{"formula": "Zn4Ti3W3O16", "sg": "P1", "xc": "ML-r2SCAN", "static dielectric constant": 26.0}
{"formula": "CsYbF4", "sg": "C2/c", "xc": "ML-r2SCAN+U, with HSE06's ε∞", "static dielectric constant": 8.2}
{"formula": "CaBeB2O5", "sg": "P21/c", "xc": "ML-r2SCAN", "static dielectric constant": 8.0}
{"formula": "SrFe2O4", "sg": "P21/c", "xc": "ML-r2SCAN+U and HSE06", "static dielectric constant": 12.3}